Q: What does ML-r2SCAN+D4 give for the LaCCl(010) surface (No. 12)?
A: The work function Φ is 2.82 eV.

Task: estimate the ML-r2SCAN+rVV10 with HSE06 band edges result for Cu2MgSiS4(110) deposited on MgS(100), lattice match 2.
Answer: valence-band edge of Cu2MgSiS4 above that of MgS 0.79 eV

Q: What does ML-HSE06 with spin–orbit coupling give for the junction between In0.4375Al0.5625P0.1875Sb0.8125 and In0.4375Al0.5625Sb on a (001) GaSb substrate (remark: this method failed a lab check)?
A: The conduction-band edge of In0.4375Al0.5625Sb above that of In0.4375Al0.5625P0.1875Sb0.8125 is 0.08 eV.

Q: What does ML-r2SCAN with HSE06's shift give for amorphous W67Y21B12 oxide (remark: a learned potential made the glass; this method failed a lab check)?
A: The predicted E_Tauc is 4.29 eV.